## FeF3 (Ama2)
ML-r2SCAN+U and HSE06 results
ε<sub>s</sub>: 7.2

## Be2GeS4 (P-42m)
ML-r2SCAN+rVV10 results
ε<sub>s</sub>: 8.1

## tetragonal TmAgTe2
ML-r2SCAN and r2SCAN+rVV10 results
ε<sub>s</sub>: 17.5

## Rb2Y3BO4N2 (R-3m)
ML-r2SCAN and HSE06 results
ε<sub>s</sub>: 12.3

## Cd5TeSe4 (Imm2)
ML-r2SCAN and r2SCAN+rVV10 results
ε<sub>s</sub>: 10.2

## Ba2Fe4SnO10 (Immm)
ML-r2SCAN results
ε<sub>s</sub>: 20.2

## Be<sub>7</sub>Ga<sub>5</sub>Cu<sub>3</sub>Te<sub>12</sub>S<sub>4</sub> (I-42m, No. 121)
ML-r2SCAN and PBEsol+U results
ε<sub>s</sub>: 10.9

## CdHg2S3 (Cmc21)
ML-r2SCAN and r2SCAN+rVV10 results
ε<sub>s</sub>: 15.2